Approximate values from a learned model for known or invented materials:

formula  functional  remark  low-frequency dielectric constant
melt-quenched amorphous Si₀.₉₂Al₀.₀₈O₀.₅₆₉N₀.₉₂₈  ML-r²SCAN  a learned potential made the glass  7.12
melt-quenched amorphous (B₂O₃)₀.₆₃₆(La₂O₃)₀.₁₈₂(SrO)₀.₁₈₂  ML-r²SCAN  a learned potential made the glass  9.2
melt-quenched amorphous Mg₄₉Zr₂₆N₉H₁₆ (ρ = 2.369 g/cm³)  ML-r²SCAN  a learned potential made the glass  15.7
melt-quenched amorphous (ZnO)₀.₅₂₈(Ga₂O₃)₀.₂₀₁(In₂O₃)₀.₁₈₈(SnO₂)₀.₀₈₃  ML-r²SCAN  a learned potential made the glass  13.8
melt-quenched amorphous (ZnO)₀.₅₈₉(WO₃)₀.₂₄₂(ZrO₂)₀.₁₁₆(In₂O₃)₀.₀₅₃  ML-r²SCAN  a learned potential made the glass  15.1
amorphous Ti52Zr25Fe23 oxide  ML-r²SCAN  a learned potential made the glass  25.3
amorphous Hf75Lu17B8 oxide  ML-r²SCAN  a learned potential made the glass  17.3
amorphous Zn41Sn39In16Ge4 oxide  ML-r²SCAN  a learned potential made the glass  14.7
melt-quenched amorphous Ge₁₇As₁₄Se₅₃S₁₆  ML-r²SCAN  a learned potential made the glass  8.0
melt-quenched amorphous (Y₂O₃)₀.₄₈₁(TiO₂)₀.₅₁₉  ML-r²SCAN  a learned potential made the glass  21.2
melt-quenched amorphous (Ta₂O₅)₀.₄₂₆(ZrO₂)₀.₄₅(B₂O₃)₀.₁₂₄  ML-r²SCAN  a learned potential made the glass  17.3
melt-quenched amorphous (MgO)₀.₇₅(WO₃)₀.₁₃(ZnO)₀.₁₂  ML-r²SCAN  a learned potential made the glass  12.0